Machine-learning estimates, not calculations

ML-predicted r²SCAN+rVV10 run on hexagonal Ho(10-10)/orthorhombic Co2Si(101) interface finished: work of separation = 4.04 J/m²
ML-predicted r²SCAN+rVV10 run on hexagonal LaZn5(10-10)/cubic VN(100) interface finished: work of separation = 1.7 J/m²
ML-predicted r²SCAN+rVV10 run on rhombohedral MoS2(0001)/cubic Si(110) interface finished: work of separation = 0.4 J/m²
ML-predicted r²SCAN+rVV10 run on hexagonal CdS(10-10)/hexagonal MnTe(10-10) interface finished: work of separation = 0.81 J/m²
ML-predicted r²SCAN+rVV10 run on Mo2B(101)/TiN(001) interface (remark: this method has passed no lab check, and failed one on pairs that react) finished: work of separation = 2.6 J/m²
ML-predicted r²SCAN+rVV10 run on Fd-3m YRh2(111) on P21/m ZrSe3(001) (remark: this method failed a lab check: work of separation) finished: work of separation = 2.13 J/m²
ML-predicted r²SCAN+rVV10 run on kesterite Cu2ZnGeTe4(001)/orthorhombic OsP2(101) interface finished: work of separation = 1.52 J/m²
ML-predicted r²SCAN+rVV10 run on cubic HoTl(100)/orthorhombic TiGe2(010) interface finished: work of separation = 2.82 J/m²
ML-predicted r²SCAN+rVV10 run on VSi2(0001)/Sr(001) interface (remark: this method has passed no lab check, and failed one on pairs that react) finished: work of separation = 1.4 J/m²
ML-predicted r²SCAN+rVV10 run on hexagonal Zr(10-11)/hexagonal PtSn(10-11) interface finished: work of separation = 3.78 J/m²
ML-predicted r²SCAN+rVV10 run on Ni2B(112)/Mg(0001) interface (remark: this method has passed no lab check, and failed one on pairs that react) finished: work of separation = 2.99 J/m²
ML-predicted r²SCAN+rVV10 run on tetragonal TiSb2(110)/tetragonal LaCuOSe(101) interface (remark: this method failed a lab check: work of separation) finished: work of separation = 1.41 J/m²